ML estimates for possibly hypothetical materials:

ML-r2SCAN+U run on BaBiCaO₆V (Fm3̄m, #225) finished: gap slope with pressure = -26 meV/GPa
ML-DFT (r2SCAN) run on BiCaN₂Na (Cmcm, #63) finished: hydrostatic bulk modulus = 41 GPa